trigonal TiS2 (titanium(IV) sulfide) [P-3m1], V_Ti⁰ defect, Ti-rich by ML-r2SCAN+rVV10 → change of net moment 0.01 μB
hexagonal ScPdIn [P-62m], V_Pd⁰ defect, Pd-rich by ML-r2SCAN meta-GGA → change of net moment 0.00 μB
triclinic FeTa2O6 (iron(II) tantalate) [P-1], V_O⁰ defect, O-rich by ML-r2SCAN meta-GGA → change of net moment 0.00 μB
BaSc2CdTe5 [I4/mcm], neutral Cd vacancy, Cd-rich by ML-r2SCAN meta-GGA → change of net moment 0.01 μB
rhombohedral La2(SO4)3 (lanthanum(III) sulfate) [R-3c], V_O⁰ defect, O-rich by ML-r2SCAN meta-GGA → change of net moment 0.02 μB
Cu2MgTiS4 [I-4], neutral Ti vacancy, Ti-rich by ML-r2SCAN+rVV10 → change of net moment 1.63 μB
orthorhombic NbPtSn [Pnma], V_Sn⁰ defect, Sn-rich by ML-r2SCAN meta-GGA → change of net moment 0.00 μB
orthorhombic Ba3CI2 [Fddd], V_C⁰ defect, C-rich by ML-r2SCAN+rVV10 → change of net moment 0.23 μB
ZnIn4As4S [R3m], neutral S vacancy, S-rich by ML-r2SCAN meta-GGA → change of net moment 0.00 μB
orthorhombic CuInAlO4 [Immm], V_Cu⁰ defect, Cu-rich by ML-r2SCAN meta-GGA → change of net moment 1.12 μB
tetragonal Mg3Mo2Ga18 [P-4], V_Mo⁰ defect, Mo-rich by ML-r2SCAN meta-GGA → change of net moment 0.00 μB
Ca2BiHfO6 [P21/c], neutral Ca vacancy, Ca-rich by ML-r2SCAN meta-GGA → change of net moment -0.07 μB
tetragonal HoCo4B4 [P42/nmc], V_Co⁰ defect, Co-rich by ML-r2SCAN meta-GGA (remark: 4f moments left out) → change of net moment 0.33 μB
monoclinic Ga2VSe6 [C2/m], Vac_Ga⁰ defect, Ga-rich by ML-r2SCAN+rVV10 → change of net moment -0.11 μB
CaCuO2 [P4/mmm], neutral O vacancy, O-rich by ML-r2SCAN meta-GGA → change of net moment 0.01 μB
hexagonal Y3RhMg5 [P-62m], V_Mg⁰ defect, Mg-rich by ML-r2SCAN meta-GGA → change of net moment 0.00 μB